Predictions of a model fitted to DFT for possibly hypothetical materials.

crystal	method	remark	result
bilayer GaGeTe	ML-r2SCAN+rVV10	this method failed a lab check	ideal work of separation 0.251 J/m2
YScO3/LaAlO3 on SrTiO3(001)	an ML model of a dielectric-dependent hybrid + spin-orbit coupling	this method failed a lab check	VBO (YScO₃ − LaAlO₃) -0.06 eV
single-layer phosphorene/WSi₂(110) interface	ML-r2SCAN+rVV10 with HSE06 band edges	this method failed a lab check	n-SBH 0.50 eV
perovskite TlCrO₃	ML-DFT-HSE06	-	high-frequency dielectric constant 6.41